crystal	method	valence offset (film less substrate) [eV]
Ba2ZnN2(001)/ruthenium ditelluride (100)	ML-r2SCAN+rVV10 with HSE06 band edges	0.7